Calculated results with some random noise added

{"compound": "4H-SiC", "space_group": "P63mc", "system": "Be on Si's site next to P on Si's site", "method": "approximate DFT-HSE06", "remark": "at or just beyond a band edge in HSE06", "transition level below conduction band (+1/0) [eV]": 3.19}
{"compound": "diamond cubic Si", "space_group": "Fd-3m", "system": "Al on Si's site next to interstitial F", "method": "approximate DFT-HSE06", "binding energy (positive if they attract) (Fermi level at the valence band's top) [eV]": 1.22}
{"compound": "α-alumina", "space_group": "R-3c", "system": "N-Si pair (N_{O}–Si_{Al})", "method": "approximate DFT-HSE06", "binding energy (positive if they attract) (between neutral defects) [eV]": 5.82}
{"compound": "monoclinic ZrO2", "space_group": "P21/c", "system": "N on O's site next to Y on Zr's site", "method": "approximate DFT-HSE06", "binding energy (positive if they attract) (between neutral defects) [eV]": 1.73}
{"compound": "ferroelectric orthorhombic hafnium oxide", "system": "Ta-Zr pair (Ta_{Hf}–Zr_{Hf})", "method": "approximate DFT-HSE06", "remark": "some electrons of Ta_Hf–Zr_Hf(-4) may be the host's own; some electrons of Ta_Hf(-4) may be the host's own", "binding energy (positive if they attract) (Ta_Hf(-4) + Zr_Hf(0) → Ta_Hf–Zr_Hf(-4)) [eV]": 0.06}
{"compound": "orthorhombic disilicon dinitride oxide", "space_group": "Cmc21", "system": "Al-O pair (Al_{Si}–O_{N})", "method": "approximate DFT-HSE06", "binding energy (positive if they attract) (Al_Si(0) + O_N(+1) → Al_Si–O_N(+1)) [eV]": 0.59}
{"compound": "hexagonal boron nitride", "system": "B-N pair (B_{N}–N_{B})", "method": "approximate DFT-HSE06", "transition level above valence band (+1/0) [eV]": 0.15}
{"compound": "gallium nitride", "system": "Fe-Be pair (Fe_{Ga}–Be_{i})", "method": "approximate DFT-HSE06", "binding energy (positive if they attract) (between neutral defects) [eV]": 2.36}
{"compound": "monoclinic ordered Hf0.5Zr0.5O2", "space_group": "Pc", "system": "C-Mg pair (C_{O}–Mg_{Hf}), ordered alloy structure", "method": "approximate DFT-HSE06", "transition level above valence band (-2/-4) [eV]": 3.94}
{"compound": "alpha-quartz SiO2", "space_group": "P3221", "system": "F on O's site next to Zr on Si's site", "method": "approximate DFT-HSE06", "binding energy (positive if they attract) (Fermi level at the conduction band's bottom) [eV]": 0.49}
{"compound": "cadmium telluride", "system": "N diffusing interstitially, net charge 0, unpaired electrons: 1", "method": "approximate DFT-HSE06", "remark": "The search reached its limit of time before it had tried every likely hop, so a lower path is likelier than usual", "migration barrier (in all three dimensions) [eV]": 0.82}
{"compound": "hexagonal lanthanum oxide", "space_group": "P-3m1", "system": "As diffusing interstitially, triply positive", "method": "approximate DFT-r2SCAN", "remark": "The lowest form's or the saddle's largest moves, in the smaller cell and then in HSE06, add up to over 0.8 Å, so HSE06's value is less sure", "migration barrier (within the (0 0 1) plane) [eV]": 2.55}
{"compound": "monoclinic IGZO", "space_group": "P2/m", "system": "Sn-H pair (Sn_{In}–H_{i}), ordered alloy structure", "method": "approximate DFT-HSE06", "remark": "at or just beyond a band edge in HSE06", "transition level above valence band (+2/0) [eV]": 3.83}
{"compound": "C", "space_group": "Fd-3m", "system": "Cu migration by the interstitial mechanism, diamond-cubic, charge 0, unpaired electrons: 1", "method": "approximate DFT-r2SCAN", "migration barrier (in all three dimensions) [eV]": 0.13}
{"compound": "aluminum nitride", "system": "O-Zn pair (O_{N}–Zn_{Al})", "method": "approximate DFT-HSE06", "binding energy (positive if they attract) (O_N(+1) + Zn_Al(0) → O_N–Zn_Al(+1)) [eV]": 0.72}
{"compound": "gallium arsenide", "system": "In-Si pair (In_{Ga}–Si_{Ga})", "method": "approximate DFT-HSE06", "binding energy (positive if they attract) (between neutral defects) [eV]": -0.06}